a Ru2B3 contact on diamond(001) was studied in ML-DFT-r2SCAN, where its interfacial energy σ equals 3.94 J/m2.
NbAu2Zn (P4/mmm) was studied in ML-DFT-r2SCAN, where its rigidity modulus equals 49 GPa.
Within ML-DFT-r2SCAN, Bi2Ni3NaP2 (Cmcm, #63) is found to have an E_f of -0.32 eV/atom.
Within ML-DFT-HSE06, barium selenate (BaSeO4) (Pnma, #62) is found to have a predicted band gap of 6.21 eV.
Within ML-DFT-r2SCAN, Bi2AsSe3 (P2/m) is found to have a bulk resistivity at room temperature of 105 μΩ cm.
a Nb3In contact on O-terminated diamond(110) was studied in ML-DFT-r2SCAN, where its interfacial energy σ equals -3.22 J/m2.
amorphous Si49Lu32Li19 oxide was studied in ML-r2SCAN with HSE06's shift (remark: a learned potential made the glass; this method failed a lab check), where its predicted Tauc band gap equals 6.23 eV.
Within ML-r2SCAN+rVV10, amorphous Mg15Ge13As17Te55 (at.%) (remark: a learned potential made the glass) is found to have an energy of formation ΔEf of -0.14 eV/atom.
Hf3Mn5Fe6SiPb (Cmce, #64) was studied in ML-DFT-r2SCAN, where its K0 equals 117 GPa.
Within ML-r2SCAN+rVV10 with HSE06 band edges, the monolayer MoSSe (S side down)/Ti(0001) interface (remark: this method failed a lab check) is found to have an n-SBH of 0.80 eV.
Within an ML model of a learned potential, amorphous Si55Al32La13 oxide is found to have a density of 2.96 g/cc.
Within ML-DFT-r2SCAN, Yb on ZnO(000-1) is found to have an interfacial energy σ of -7.03 J/m2.
amorphous Ge49Te23Se28 (at.%) was studied in ML-DFT-r2SCAN (remark: a learned potential made the glass), where its static relative permittivity equals 25.7.
Within ML-DFT-r2SCAN, AlSi3 (Pmma) is found to have an E_f of 0.06 eV/atom.
Sn5NiRh6(130) surface (Ima2, #46) was studied in ML-RPBE, where its RPBE ΔE_ads(*N) equals 0.44 eV.
yttrium nitride (YN) (Fm-3m, #225) was studied in ML-DFT-HSE06, where its optical dielectric constant equals 8.2.